Estimated by a model fitted to DFT

Crystal; Method; Remark; Work of separation [J/m²]
orthorhombic Si2N2O(110) with a trigonal SrZn2As2(0001) overlayer; ML-predicted r2SCAN+rVV10; -; 1.3
N-terminated tungsten carbide-type TaN(10−12)–Rh(111) interface; ML-predicted r2SCAN+rVV10; this method has passed no lab check, and failed one on pairs that react; 2.8
MgCu2-type ZrW2(100) with a TaN(10-10) (P-6m2) overlayer; ML-predicted r2SCAN+rVV10; -; 3.44
P63/mmc WSe2(0001) on Fm-3m Mg2Sn(111); ML-predicted r2SCAN+rVV10; -; 0.39
rhombohedral B13C2(0001) with a face-centered cubic Pt(100) overlayer; ML-predicted r2SCAN+rVV10; -; 5
cubic ZrN(100) with a L12 VRh3(100) overlayer; ML-predicted r2SCAN+rVV10; -; 3.26
β-Ta2N(0001) with an orthorhombic Ti3B4(001) overlayer; ML-predicted r2SCAN+rVV10; -; 4.16
Pm-3m TbHg(111) on P63mc Ru7B3(10-10); ML-predicted r2SCAN+rVV10; -; 4.06
I-42m Cu2HgSiTe4(001) on P-3m1 TiS2(0001); ML-predicted r2SCAN+rVV10; -; 0.44
BaSO4(100)–Ca(111) interface; ML-predicted r2SCAN+rVV10; this method failed a lab check: a work of adhesion's change between two substrates; 1.03
trigonal MgI2(01-11) with a hexagonal La(0001) overlayer; ML-predicted r2SCAN+rVV10; this method failed a lab check: work of separation; 0.83
Ag(111) on In2O3(0001) (corundum structure); ML-predicted r2SCAN+rVV10; this method failed a lab check: a work of adhesion's change between two substrates; 1.21